These calculated values have been blurred a little, so none is exact.

The approximate r²SCAN upper bound on the migration barrier (in all three dimensions) for diffusion of tantalum-site ruthenium via tantalum vacancies in WC-type TaN (remark: 2 of the search's elastic bands or relaxations gave no result, which could hide a lower path) is 5.0 eV.
In approximate HSE06, the segregation energy (from the interior of Si) associated with interstitial lithium at the interface of Si0.75Ge0.25 grown on (001)-oriented silicon (1.69×10¹⁴ per cm²) (remark: the alloy is an ordered stand-in) is about -0.09 eV.
The approximate r²SCAN unrelaxed work of separation for crystalline HfC on an amorphous HfO2 substrate, with 7 interfacial O atoms per nm² (remark: a learned potential made the glass) is about 2.07 J/m².
In the case of L12 VRh3 (111)/hexagonal PrBr3 (10-10) (remark: this method failed a lab check: a barrier's change between two metals on one substrate; 4f levels left out), the electron barrier from approximate r²SCAN+rVV10 with HSE06 band edges is about 0.86 eV.
The approximate r²SCAN functional places the segregation energy (from the interior of InP) for beryllium sitting on gallium or indium sites where the In0.5Ga0.5As layer meets the underlying InP(001) (0.72×10¹⁴ per cm²) at -0.09 eV.
